Machine-learning estimates:

Task: estimate the ML-r²SCAN+rVV10 result for a (110)-oriented surface of fcc Sn.
Answer: surface energy 0.6 J/m^2

Task: estimate the ML-r²SCAN result for Nd2BiTe (P63/mmc).
Answer: plasma energy ħω_p (r2SCAN) 3.4 eV

Task: estimate the ML-r²SCAN result for Ti dissolved in Ru at 400 K.
Answer: grain boundary segregation free energy -0.3 eV

Task: estimate the ML-r²SCAN+rVV10 with HSE06 band edges result for Pnma GeS(100) on P3221 SiO2(01-11).
Answer: valence band step from the substrate to the film 3.7 eV

Task: estimate the ML-r²SCAN result for Ba3Ta3SnB5 (C2).
Answer: room-temperature resistivity 66 μΩ-cm

Task: estimate the ML-r²SCAN result for HfZr8Ti3N16 (P212121).
Answer: static dielectric constant 87

Q: What does ML-r²SCAN give for Hg3W4S8 (R3m)?
A: The estimated VBM–CBM gap is 0.8 eV.

Q: What does ML-r²SCAN+rVV10 give for As54Se46 glass (remark: a learned potential made the glass)?
A: The formation energy per atom (E_form) is 0.0 eV atom⁻¹.

Task: estimate the ML-r²SCAN result for a (100)-oriented surface of Hg6Al (P4/mmm).
Answer: E_vac − E_F 4.1 eV

Task: estimate the ML-r²SCAN result for Cu5Ge (Cmmm).
Answer: formation energy from the elements 0.0 eV atom⁻¹

Task: estimate the ML-r²SCAN result for a (010)-oriented surface of Ca2ZrO4 (Pbam) (from the bulk band edges).
Answer: ionization potential 5.1 eV

Q: What does ML-r²SCAN+rVV10 give for a (20-1)-oriented surface of BaV2Se6 (C2/m)?
A: The surface energy is 0.3 J/m^2.

Task: estimate the ML-r²SCAN result for Zn5Fe4Cu2Ge (C2/m).
Answer: mean linear CTE at 300 K 16 ppm/°C

Q: What does ML-r²SCAN give for Sc6ZnGa2 (P-62m)?
A: The plasma frequency ω_p is 2.7 eV.

Q: What does ML-r²SCAN, quasi-harmonic to first order give for Cs3RbAl2TlInS8 (C2)?
A: The mean linear thermal expansion coefficient at 300 K from r2SCAN is 26 ppm/°C.

Task: estimate the ML-r²SCAN+rVV10 result for the (010) surface of Al5Sb3Te3 (Cc).
Answer: ionization potential 5.2 eV